Q: What does ML-r2SCAN and HSE06 give for LiCd2InS4 in Cm?
A: The high-frequency relative permittivity is 4.8.

Task: estimate the ML-HSE06 result for calcium samarium oxide (CaSm2O4) in #55.
Answer: high-frequency relative permittivity 3.8

Task: estimate the ML-HSE06+D3 result for rhodium hafnium iodide (RhHfI) in #160.
Answer: high-frequency relative permittivity 13

Task: estimate the ML-r2SCAN result for barium strontium silicide (BaSrSi) in #129.
Answer: electronic contribution to the dielectric constant from r2SCAN 14

Task: estimate the ML-r2SCAN result for Rb2Ra3ZrCd6As8 in #2.
Answer: electronic contribution to the dielectric constant from r2SCAN 9

Q: What does ML-r2SCAN and HSE06 give for yttrium tantalum gold fluoride (Y3TaAu4F24) in #87?
A: The high-frequency relative permittivity is 2.6.

Task: estimate the ML-r2SCAN result for Li2Mg4Mn2S3O18 in #20.
Answer: electronic contribution to the dielectric constant from r2SCAN 3.0

Task: estimate the ML-r2SCAN result for BeGeAsSb in #9.
Answer: electronic contribution to the dielectric constant from r2SCAN 13

Task: estimate the ML-HSE06, on the structure from r2SCAN+rVV10 result for SbScSe3 in #156.
Answer: high-frequency dielectric constant (HSE06) 11

Q: What does ML-HSE06 give for Al7Cu5GeRuO17 in #2?
A: The high-frequency relative permittivity is 4.0.

Task: estimate the ML-HSE06 result for thorium titanium manganese oxide (Th4Ti6Mn2O21) in #147.
Answer: high-frequency relative permittivity 5.4

Task: estimate the ML-r2SCAN result for GeICl in #15.
Answer: electronic contribution to the dielectric constant from r2SCAN 5.3